1. HfC on a GaSb(100) substrate: ML-r2SCAN meta-GGA interfacial energy 1.2 J m⁻²
2. La5Si3 on InAs(110): ML-r2SCAN meta-GGA interfacial energy -1.5 J m⁻²
3. VRh on ZnTe(001): ML-r2SCAN meta-GGA interfacial energy 0.9 J m⁻²
4. NiAs2 on a β-Ga2O3(001) substrate: ML-r2SCAN meta-GGA interfacial energy 1.7 J m⁻²
5. CoAl on a Ga2AsSb(110) substrate: ML-r2SCAN meta-GGA interfacial energy 1.3 J m⁻²
6. CoSn2 on InAlAs2(110): ML-r2SCAN meta-GGA interfacial energy 0.7 J m⁻²
7. BaGe6 on a Cd2SeTe(110) substrate: ML-r2SCAN meta-GGA interfacial energy -0.6 J m⁻²
8. MoIr3 on CdS(0001): ML-r2SCAN meta-GGA interfacial energy 1.5 J m⁻²
9. Ni3B on a ZnO(0001) substrate: ML-r2SCAN meta-GGA interfacial energy 1.8 J m⁻²
10. NiB on a 3C-SiC(100) substrate: ML-r2SCAN meta-GGA interfacial energy 1.2 J m⁻²
11. Ni2P on a GaAs(110) substrate: ML-r2SCAN meta-GGA interfacial energy 1.0 J m⁻²
12. Ti3SiC2 on an InP(100) substrate: ML-r2SCAN meta-GGA interfacial energy -1.0 J m⁻²
13. ScRh3 on a Si(110) substrate, with segregated S: ML-r2SCAN meta-GGA interfacial energy -1.7 J m⁻²
14. TaAl3 on a GaAs(110) substrate: ML-r2SCAN meta-GGA interfacial energy 1.2 J m⁻²
15. Sc5Si3 on a Si(100) substrate, with segregated N: ML-r2SCAN meta-GGA interfacial energy 0.2 J m⁻²
16. ScNi on InAs(001): ML-r2SCAN meta-GGA interfacial energy -0.5 J m⁻²
17. MoNi4 on an InGaP2(001) substrate: ML-r2SCAN meta-GGA interfacial energy 0.0 J m⁻²
18. NbB on a GaP(110) substrate: ML-r2SCAN meta-GGA interfacial energy 1.3 J m⁻²
19. W on diamond(001): ML-r2SCAN meta-GGA interfacial energy 4.4 J m⁻²
20. MoNi4 on 3C-SiC(110): ML-r2SCAN meta-GGA interfacial energy 1.6 J m⁻²
21. TiNi3 on InGaP2(001): ML-r2SCAN meta-GGA interfacial energy 0.6 J m⁻²
22. Nb3Ir on an AlSb(110) substrate: ML-r2SCAN meta-GGA interfacial energy 0.9 J m⁻²
23. TiSe on InGaP2(001): ML-r2SCAN meta-GGA interfacial energy 0.5 J m⁻²
24. NbSi2 on O-terminated diamond(001): ML-r2SCAN meta-GGA interfacial energy -1.7 J m⁻²